Estimates from a network trained on simulations (not simulated directly).

melt-quenched amorphous Ti₀.₈₈Lu₀.₁₂Ox; ML-DFT-r2SCAN (remark: a learned potential made the glass); low-frequency dielectric constant 29.1
amorphous In69Sn24Ge7 oxide; ML-DFT-r2SCAN (remark: a learned potential made the glass); low-frequency dielectric constant 15.4
amorphous Zr63K37 oxide; ML-DFT-r2SCAN (remark: a learned potential made the glass); low-frequency dielectric constant 16.4
melt-quenched amorphous S₀.₄₄Sb₀.₄₃Ag₀.₁₃; ML-DFT-r2SCAN (remark: a learned potential made the glass); low-frequency dielectric constant 23.5
amorphous Si62La24Al14 oxide; ML-DFT-r2SCAN (remark: a learned potential made the glass); low-frequency dielectric constant 8.7
amorphous Ti60Nb29Zr11 oxide; ML-DFT-r2SCAN (remark: a learned potential made the glass); low-frequency dielectric constant 28.6
melt-quenched amorphous S₀.₃₉Sb₀.₂₃As₀.₂₁Te₀.₁₇; ML-DFT-r2SCAN (remark: a learned potential made the glass); low-frequency dielectric constant 21.0
amorphous Zn45Sn23Ge17Ca15 oxide; ML-DFT-r2SCAN (remark: a learned potential made the glass); low-frequency dielectric constant 12.9
melt-quenched amorphous Se₀.₅₆As₀.₂Ga₀.₁₈P₀.₀₆; ML-DFT-r2SCAN (remark: a learned potential made the glass); low-frequency dielectric constant 12.4
melt-quenched amorphous Te₀.₈₅Al₀.₁₅Ox; ML-DFT-r2SCAN (remark: a learned potential made the glass); low-frequency dielectric constant 18.8
melt-quenched amorphous Hf₀.₈Al₀.₁₃Zr₀.₀₇Ox; ML-DFT-r2SCAN (remark: a learned potential made the glass); low-frequency dielectric constant 18.4
melt-quenched amorphous In₀.₄₂Ga₀.₃Zn₀.₁₇Hf₀.₁₁Ox; ML-DFT-r2SCAN (remark: a learned potential made the glass); low-frequency dielectric constant 15.0
melt-quenched amorphous Ge₀.₅₄La₀.₂₆Sn₀.₂Ox; ML-DFT-r2SCAN (remark: a learned potential made the glass); low-frequency dielectric constant 13.1
amorphous P83Si17 oxynitride with 8% N; ML-DFT-r2SCAN (remark: a learned potential made the glass); low-frequency dielectric constant 4.88
melt-quenched amorphous P₀.₃As₀.₂₅Se₀.₂₄S₀.₂₁; ML-DFT-r2SCAN (remark: a learned potential made the glass); low-frequency dielectric constant 10.8
amorphous indium-germanium-arsenic-selenium (23 at.% In, 13 at.% Ge, 7 at.% As and 57 at.% Se); ML-DFT-r2SCAN (remark: a learned potential made the glass); low-frequency dielectric constant 16.2
melt-quenched amorphous La₀.₄Ge₀.₂₅Zr₀.₂₄Si₀.₁₁Ox; ML-DFT-r2SCAN (remark: a learned potential made the glass); low-frequency dielectric constant 17.3
melt-quenched amorphous Sb₀.₅₃Te₀.₃₂S₀.₁₅; ML-DFT-r2SCAN (remark: a learned potential made the glass); low-frequency dielectric constant 41.8
melt-quenched amorphous Si₀.₄₆Nb₀.₃₂Ti₀.₂₂Ox; ML-DFT-r2SCAN (remark: a learned potential made the glass); low-frequency dielectric constant 10.3
melt-quenched amorphous Se₀.₆₄Ge₀.₃Sb₀.₀₆; ML-DFT-r2SCAN (remark: a learned potential made the glass); low-frequency dielectric constant 10.5
amorphous Ni56Ta44 oxide; ML-DFT-r2SCAN (remark: a learned potential made the glass); low-frequency dielectric constant 16.0
melt-quenched amorphous Si₀.₄₅Sr₀.₃₃Al₀.₂₂Ox; ML-DFT-r2SCAN (remark: a learned potential made the glass); low-frequency dielectric constant 8.0
amorphous Mg54Si42Zn4 oxide; ML-DFT-r2SCAN (remark: a learned potential made the glass); low-frequency dielectric constant 7.7
amorphous Al64Cu28Si8 oxide; ML-DFT-r2SCAN (remark: a learned potential made the glass); low-frequency dielectric constant 9.2
amorphous Ga75Sn25 oxide; ML-DFT-r2SCAN (remark: a learned potential made the glass); low-frequency dielectric constant 12.4
melt-quenched amorphous Sb₀.₃₉S₀.₃₄Te₀.₂₇; ML-DFT-r2SCAN (remark: a learned potential made the glass); low-frequency dielectric constant 34.3
melt-quenched amorphous Ti₀.₇₂Hf₀.₁₆W₀.₁₂Ox; ML-DFT-r2SCAN (remark: a learned potential made the glass); low-frequency dielectric constant 25.2
melt-quenched amorphous Nb₀.₅₉Ti₀.₃₂Hf₀.₀₉Ox; ML-DFT-r2SCAN (remark: a learned potential made the glass); low-frequency dielectric constant 25.4
melt-quenched amorphous silicon aluminum oxynitride (Si₀.₇₈Al₀.₂₂O₀.₇₉₃N₀.₇₃₂); ML-DFT-r2SCAN (remark: a learned potential made the glass); low-frequency dielectric constant 7.02
melt-quenched amorphous Al₀.₅₉Ta₀.₄₁Ox; ML-DFT-r2SCAN (remark: a learned potential made the glass); low-frequency dielectric constant 11.9
melt-quenched amorphous Ta₀.₄Si₀.₃₁Zr₀.₂₉Ox; ML-DFT-r2SCAN (remark: a learned potential made the glass); low-frequency dielectric constant 12.8
melt-quenched amorphous S₀.₄₅Sb₀.₃₁Se₀.₁₃Ge₀.₁₁; ML-DFT-r2SCAN (remark: a learned potential made the glass); low-frequency dielectric constant 16.0